Predictions of a model fitted to DFT for materials that may not exist.

crystal  symmetry  system  functional  remark  result
CsZnAsO4  Pma2  at 300 K  ML-r²SCAN  -  c-axis phonon thermal conductivity kph 0.76 W/m·K
Al3CuAs2Se2  P-4m2  Al-site Mg (MgAl)  ML-r2SCAN with HSE06 band edges  further charges may be stable  (0/-) thermodynamic transition level below the conduction band edge 1.85 eV
VRuMg2O6  R3  absolute temperature 300 K  ML-r2SCAN+U  -  c-axis phonon thermal conductivity kph 9.6 W/m·K
Ga2CO  R-3m  -  ML-r²SCAN  -  valence-band hole effective mass within the ab plane 0.67 m₀
Cu4SO4Se  Cmme  -  ML-r2SCAN+rVV10  -  calculated density 5.35 g/cm³
Al16Pt9K2  Immm  -  ML-r²SCAN  -  intensity reflection coefficient at 633 nm 59.1 %
PuMnBa2O6  Fmmm  -  ML-r2SCAN+U shifted to the HSE06 gap  -  refractive index in the long-wavelength limit 2.27
KGdW2O8 (potassium gadolinium tungstate)  C2/c  -  ML-r²SCAN  -  vibrational free energy F_vib at T = 298 K 36 meV/atom